Surrogate-model predictions

compound, theory, remark, W_sep [J/m2]
P3₁21 GeO₂(011̄1)/R3̄c GaF₃(101̄4), surrogate r²SCAN+rVV10, -, 1.36
P3̄m1 CaZn₂As₂(0001)/Ibam Ba₂ZnBi₂(011), surrogate r²SCAN+rVV10, -, 0.76
P4/mmm TiAl(101)/I4̄ Cu₂ZnSnSe₄(100), surrogate r²SCAN+rVV10, this method failed a lab check: work of separation, 2.12
P6₃/mmc Be(101̄1)/Pm3̄m NbO(100), surrogate r²SCAN+rVV10, -, 3.57
P-3m1 TiTe2(0001) on Fm-3m Ir(100), surrogate r²SCAN+rVV10, -, 1.89
Pbcn Mo2C(010) on R3m CsGeI3(11-20), surrogate r²SCAN+rVV10, this method failed a lab check: work of separation, 1.57
P4/mbm Ta3B2(110) on Pm-3m LaMg(100), surrogate r²SCAN+rVV10, -, 2.95
Fd3̄m PrPt₂(100)/Fm3̄m Al(110), surrogate r²SCAN+rVV10, -, 3.41
P6322 Ni3N(0001) on Fd-3m LaRu2(111), surrogate r²SCAN+rVV10, -, 3.43
Pbcn W₂C(010)/R3̄m SrCN₂(112̄0), surrogate r²SCAN+rVV10, this method failed a lab check: work of separation, 1.6
BaO(001) with a Mg(0001) overlayer, surrogate r²SCAN+rVV10, this method failed a lab check: a work of adhesion's change between two substrates, 0.63
Pm-3m MgAu(110) on P-1 Ca2V2O7(001), surrogate r²SCAN+rVV10, this method failed a lab check: work of separation, 1.24
LiGaO₂(010) with a Ca(111) overlayer, surrogate r²SCAN+rVV10, this method failed a lab check: a work of adhesion's change between two substrates, 2.51
Pm3̄m PdCu₃(100)/I4̄ ZnAl₂Te₄(100), surrogate r²SCAN+rVV10, this method failed a lab check: work of separation, 1.11
RuAl(110) on NbB(010) (CrB structure), surrogate r²SCAN+rVV10, "this method has passed no lab check, and failed one on pairs that react", 4.52
Pm3̄m VTc(111)/R3̄m RbLuSe₂(0001), surrogate r²SCAN+rVV10, this method failed a lab check: work of separation, 0.46
R3m InGaZnO4(11-20) on Pnma GeS(100), surrogate r²SCAN+rVV10, -, 0.72
Al3Sc(111) on MoN-ended MoN(11−20) (δ-MoN structure), surrogate r²SCAN+rVV10, "this method has passed no lab check, and failed one on pairs that react", 3.51
P4̄3m Cu₃TaSe₄(100)/P2₁/m ZrSe₃(001), surrogate r²SCAN+rVV10, -, 0.46
Fm3̄m Fe₃Al(110)/Fd3̄m PrPt₂(110), surrogate r²SCAN+rVV10, -, 3.46
Im3̄m Nb(111)/Cmcm La₃TaO₇(110), surrogate r²SCAN+rVV10, this method failed a lab check: work of separation, 1.92
P6̄m2 TaN(112̄0)/R3̄m PtTe(0001), surrogate r²SCAN+rVV10, -, 1.59
BaO-terminated BaTiO₃(001) with a Co(0001) overlayer, surrogate r²SCAN+rVV10, this method failed a lab check: a work of adhesion's change between two substrates, 0.84
Cmcm CaPtO₃(110)/Fd3̄m Ca₂Nb₂O₇(110), surrogate r²SCAN+rVV10, -, 1.12
P-6m2 WC(10-11) on Fm-3m ZrC(100), surrogate r²SCAN+rVV10, -, 3.05
Im3̄m Na(100)/P4/mbm V₃B₂(100), surrogate r²SCAN+rVV10, -, 1.53
I4/mcm Hf₂Ge(211)/P2/c MgWO₄(010), surrogate r²SCAN+rVV10, this method failed a lab check: work of separation, 1.35
P63/mmc AuSn(10-11) on P-3m1 MgCl2(0001), surrogate r²SCAN+rVV10, this method failed a lab check: work of separation, 0.22
Pm3̄m Ba₃SnO(110)/P4̄m2 AlGaAs₂(112) [zincblende (110)], surrogate r²SCAN+rVV10, this method failed a lab check: work of separation, 0.96
P63/mmc Sm(0001) on P-6m2 MoP(0001), surrogate r²SCAN+rVV10, -, 3.98
R3̄m PtTe(0001)/Cmcm AgCuS(001), surrogate r²SCAN+rVV10, this method failed a lab check: work of separation, 0.7
NbC(001) with an Al₃Sc(111) overlayer, surrogate r²SCAN+rVV10, "this method has passed no lab check, and failed one on pairs that react", 2.13